# Output of a DFT surrogate for known or invented materials (not first-principles results)

BeMnFe2O6 (space group P21/c) by ML-HSE06 hybrid DFT → formation energy per atom -1.89 eV atom⁻¹
Ba₂MgSb₂ (space group Ibam, orthorhombic), barium-site vacancy by ML-r2SCAN+rVV10 with HSE06 band edges (remark: further charges may be stable) → (−1/0) acceptor level above the valence band 0.03 eV
α-FeSi₂ contact to 4H-SiC(000-1) by ML-r2SCAN with HSE06 band edges (remark: this method failed a lab check) → n-type barrier height 1.08 eV
Rb₂IrF₆ (space group P4₂/mnm, tetragonal) by ML-r2SCAN meta-GGA → hole effective mass 18.3 m0
cubic TiW(111) [bcc (111)]/tetragonal Ba₃SiO₅(112) by ML-r2SCAN+rVV10 with HSE06 band edges (remark: this method failed a lab check) → n-type barrier height 1.83 eV
LiTlOsCl6 (space group P-31c) by ML-HSE06 hybrid DFT → estimated E_g 1.44 eV
BeSc₂TiO₆ (space group Pnma, orthorhombic) by ML-HSE06 hybrid DFT → high-frequency dielectric constant 4.19
amorphous N75B10Mg9Al6 oxide by ML-r2SCAN+rVV10 (remark: a learned potential made the glass) → mass density ρ_m 3.18 g cm⁻³
stack of two OsNiTe₅ monolayers by ML-r2SCAN+rVV10 (remark: this method failed a lab check) → ideal work of separation 0.533 J/m²
Dy₂CrSeO₉ (space group Cccm, orthorhombic), germanium-for-chromium substitution by ML-r2SCAN with HSE06 band edges (remark: further charges may be stable; 4f levels left out) → (−1/0) acceptor level above the valence band 1.79 eV
rhombohedral RbYS₂(10-14) covered by tetragonal Ca₄Sb₂O(001) by ML-r2SCAN+rVV10 with HSE06 band edges → valence band offset (Ca₄Sb₂O relative to RbYS₂) 2.19 eV
ZnO₂ (zinc peroxide) (space group Pa-3, cubic), chlorine-for-oxygen substitution by ML-r2SCAN with HSE06 band edges (remark: further charges may be stable) → (−1/0) acceptor level above the valence band 1.57 eV
Mg9Sc6Zn2Cu3 (space group P3m1), (11-20) surface by ML-RPBE → DFT-RPBE adsorption energy E_ads of H -0.75 eV
ZnCa₂As₂ (space group P-1, triclinic) by ML-r2SCANh → static k value 16.8
LiYbPb (space group P-6m2) by ML-r2SCAN meta-GGA → rigidity modulus 30.2 GPa
Cs3CrF7 (space group Pbam) by ML-r2SCAN+U → estimated E_g 0.98 eV
amorphous Zn68Ge22Si10 oxide by ML-r2SCAN+rVV10 (remark: a learned potential made the glass) → mass density ρ_m 4.87 g cm⁻³
NaSr₃Li₄BiO₁₀ (space group R-3c, rhombohedral) by ML-r2SCAN meta-GGA → B_0 80 GPa
Si₅As₂ (space group C2/m, monoclinic) by ML-r2SCAN meta-GGA → estimated E_g 0.60 eV
Zr₂H₇N₄NaO₂ (space group Pnma, orthorhombic) by ML-r2SCAN+rVV10 → effective mass of electrons 1.76 m0
NiAl(110) bonded to SrVO₃(110) by ML-r2SCAN+rVV10 (remark: this method failed a lab check) → work of separation W_sep 1.22 J/m²
GdNi3Al9 (space group R32), (21-31) surface by ML-r2SCAN meta-GGA → surface energy per unit area 1.73 J/m²
CsKHf2Cu2S6 (space group Cmcm) by ML-r2SCAN meta-GGA → high-frequency dielectric constant 6.51
CrNb₃O₈ (space group Cm, monoclinic) by ML-r2SCAN+U → rigidity modulus 56 GPa
Ca₂Ni(OH)₆ (space group P2₁/c, monoclinic) by ML-r2SCAN+U → effective mass of electrons 6.3 m0
MgMn₂Sb₅ (space group I4/mmm, tetragonal) by ML-r2SCAN meta-GGA → ħω_p 4.05 eV
NaSrSbH₄ (space group P-1, triclinic) by ML-HSE06 hybrid DFT → estimated E_g 1.95 eV
Hf₂In₄Cu₃SbTe₂ (space group R3, rhombohedral), neutral antimony-site vacancy, under antimony-rich conditions by ML-r2SCAN+rVV10 → defect formation energy 2.49 eV
CaCdSe₂ (space group R3m, rhombohedral), diffusion of interstitial calcium, ion charge: 2, path: the easiest by ML-HSE06 on a learned potential's paths → migration energy barrier 0.61 eV
Ba2HOAt (space group C2/m), (110) surface by ML-r2SCAN meta-GGA → E_vac − E_VBM 4.81 eV
Ba₄InTaO₈ (space group Cmmm, orthorhombic), absolute temperature 300 K by ML-r2SCAN meta-GGA → lattice thermal conductivity κ_l in the absence of isotopic disorder 3.4 W/m-K
junction between β-AlGa₀.₅In₀.₅O₃ and β-In₀.₅Al₁.₅O₃ on β-Al₀.₇₅In₀.₅Ga₀.₇₅O₃(010) by an ML model of a dielectric-dependent hybrid with spin–orbit coupling (remark: this method failed a lab check) → conduction band offset (β-Al₁.₅In₀.₅O₃ relative to β-AlIn₀.₅Ga₀.₅O₃) 0.74 eV